Estimates, from a fitted model

For each compound: ML-estimated energy gap [electron volts]; ML-estimated modulus of compression [gigapascals]; ML-estimated formation enthalpy [eV/atom]; ML-estimated coefficient of linear thermal expansion [ppm/°C]
cadmium mercury selenide Cd0.65Hg0.35Se is 0.8 52 -0.54 3.4
Y0.2Er0.8SiTe3 is 1.0 30.1 -0.86 13.0
GaSb0.91In0.09 is 0.60 55 -0.18 7.1
K2PdBr2.29Cl1.71 is 1.7 13.9 -1.50 43.6
Ta0.9Nb0.1AgSe2O7 is 3.3 43.5 -1.48 12.8
SnPRu is 0.51 143 -0.44 9.4
Tl2Cu2GeS4 is 1.8 42.3 -0.39 12.7
indium gallium phosphide In0.6Ga0.4P is 1.8 76 -0.42 5.4
Eu2GeO4 is 2.3 85 -2.87 10.0
barium indium gold sulfide BaInAuS3 is 2.5 38.4 -1.17 13.8
calcium palladium manganese oxide CaPd2.9Mn0.1O4 is 0.26 189 -1.39 8.9
BaZn4S5 is 3.3 59 -1.30 11.6
La4S3NCl3 is 3.5 59 -2.53 14.4
cesium indium bromide Cs2In2Br6 is 2.3 16.6 -1.45 29.3
Sr2YPO6 is 6.1 142 -3.40 9.2
La2EuO4 is 2.3 98 -3.59 12.3